Estimates for ideal, clean interfaces

With ML-predicted r2SCAN+rVV10, we obtain for Mo3Si(111) (Pm-3n) on top of Sb2Te(0001) (P-3m1) a work of separation W_sep of 2.66 J/m^2. With ML-predicted r2SCAN+rVV10, we obtain for BaNb4O6(001) (P4/mmm) on top of MgGeP2(001) (I-42d) (remark: this method failed a lab check: work of separation) a work of separation W_sep of 1.08 J/m^2. Calculations on LaSeF(0001) (P63/mmc) on top of CuGaO2(01-12) (R-3m) with ML-predicted r2SCAN+rVV10 yield a work of separation W_sep of 0.67 J/m^2. With ML-predicted r2SCAN+rVV10, we obtain for TiH2(101) (I4/mmm) on top of Ta(111) (Im-3m) a work of separation W_sep of 2.99 J/m^2. With ML-predicted r2SCAN+rVV10, we obtain for Cr(110) on LiGaO2(010) (remark: this method failed a lab check: a work of adhesion's change between two substrates) a work of separation W_sep of 2.25 J/m^2. Calculations on Au(111) (Fm-3m) on top of TiB2(10-12) (P6/mmm) with ML-predicted r2SCAN+rVV10 yield a work of separation W_sep of 3.19 J/m^2. With ML-predicted r2SCAN+rVV10, we obtain for P4/mmm NbRu(110) on P21/m ZrSe3(001) (remark: this method failed a lab check: work of separation) a work of separation W_sep of 2.41 J/m^2. Calculations on Fe3Al(110) (Fm-3m) on top of CuTe(001) (Pmmn) with ML-predicted r2SCAN+rVV10 yield a work of separation W_sep of 1.32 J/m^2. Calculations on YSi(010) (Cmcm) on top of Mo3B2(100) (P4/mbm) with ML-predicted r2SCAN+rVV10 yield a work of separation W_sep of 2.77 J/m^2. Calculations on Cmc21 Rb2Se3(010) on Fm-3m Cs2TeBr6(100) with ML-predicted r2SCAN+rVV10 yield a work of separation W_sep of 0.25 J/m^2. Calculations on P63/mmc Tm(10-10) on Pm-3m Fe4N(110) with ML-predicted r2SCAN+rVV10 yield a work of separation W_sep of 3.42 J/m^2. With ML-predicted r2SCAN+rVV10, we obtain for Mo3Si(110) (Pm-3n) on top of ScNi2(100) (Fd-3m) a work of separation W_sep of 4.07 J/m^2. With ML-predicted r2SCAN+rVV10, we obtain for P6222 NbGe2(10-10) on I4/mcm Mo5Si3(110) a work of separation W_sep of 3.44 J/m^2. Calculations on Ta2C(0001) (P-3m1) on top of Mg3Nb6O11(0001) (P-3m1) with ML-predicted r2SCAN+rVV10 (remark: this method failed a lab check: work of separation) yield a work of separation W_sep of 1.6 J/m^2. With ML-predicted r2SCAN+rVV10, we obtain for TaP(101) (I41md) on top of YH2(111) (Fm-3m) a work of separation W_sep of 2.55 J/m^2. Calculations on PdCu3(111) (Pm-3m) on top of PrMg2(111) (Fd-3m) with ML-predicted r2SCAN+rVV10 yield a work of separation W_sep of 2.61 J/m^2. With ML-predicted r2SCAN+rVV10, we obtain for Fe(110) on Ti-ended CaTiO3(010) (remark: this method failed a lab check: a work of adhesion's change between two substrates) a work of separation W_sep of 2.02 J/m^2. With ML-predicted r2SCAN+rVV10, we obtain for Fm-3m ZrN(100) on I4/mmm KrF2(112) (remark: this method failed a lab check: work of separation) a work of separation W_sep of 5.25 J/m^2. Calculations on RbI(110) (Fm-3m) on top of YAlO3(100) (Pnma) with ML-predicted r2SCAN+rVV10 yield a work of separation W_sep of 0.77 J/m^2. With ML-predicted r2SCAN+rVV10, we obtain for Fm-3m CoSi2(111) on Cmcm Pd3Te2(021) a work of separation W_sep of 2.44 J/m^2. Calculations on YMg(110) (Pm-3m) on top of GdGaO3(100) (Pnma) with ML-predicted r2SCAN+rVV10 (remark: this method failed a lab check: work of separation) yield a work of separation W_sep of 2.45 J/m^2. Calculations on TiAl(101) on 4H-type SiC(11−20) with ML-predicted r2SCAN+rVV10 (remark: this method failed its lab check) yield a work of separation W_sep of 3.57 J/m^2. Calculations on SiO2(001) (P41212) on top of B(01-12) (R-3m) with ML-predicted r2SCAN+rVV10 yield a work of separation W_sep of 3.56 J/m^2. With ML-predicted r2SCAN+rVV10, we obtain for Cu2GeTe3(010) (Imm2) on top of Cr2AlC(0001) (P63/mmc) a work of separation W_sep of 2.54 J/m^2. Calculations on Pm-3m YbIn(110) on P6322 BaAl2O4(0001) with ML-predicted r2SCAN+rVV10 (remark: this method failed a lab check: work of separation) yield a work of separation W_sep of 1.78 J/m^2. Calculations on Cs2P3(111) (Fmmm) on top of MgF2(110) (P42/mnm) with ML-predicted r2SCAN+rVV10 yield a work of separation W_sep of 0.44 J/m^2. With ML-predicted r2SCAN+rVV10, we obtain for BN(0001) (P63/mmc) on top of CaMg2As2(0001) (P-3m1) a work of separation W_sep of 0.35 J/m^2. Calculations on MgPd(111) (Pm-3m) on top of Sb(0001) (R-3m) with ML-predicted r2SCAN+rVV10 yield a work of separation W_sep of 1.85 J/m^2. Calculations on Tc(10-11) (P63/mmc) on top of ScNi2(100) (Fd-3m) with ML-predicted r2SCAN+rVV10 yield a work of separation W_sep of 4.42 J/m^2. With ML-predicted r2SCAN+rVV10, we obtain for TiAl3(001) (I4/mmm) on top of Nb3Sn(100) (Pm-3n) a work of separation W_sep of 3.61 J/m^2. With ML-predicted r2SCAN+rVV10, we obtain for PtO2(100) (Pnnm) on top of CoF2(100) (P42/mnm) a work of separation W_sep of 2.5 J/m^2. Calculations on Pmmn Cu3Ge(100) on P42/mnm ZnF2(100) with ML-predicted r2SCAN+rVV10 (remark: this method failed a lab check: work of separation) yield a work of separation W_sep of 0.56 J/m^2.